Q: What does ML-r²SCAN give for monoclinic NaCa2Y2AsS4 [C2/m]?
A: The shear modulus of elasticity is 41.9 GPa.

Task: estimate the ML-r²SCAN result for orthorhombic Y2ScPt [Pnma].
Answer: shear modulus of elasticity 24.0 GPa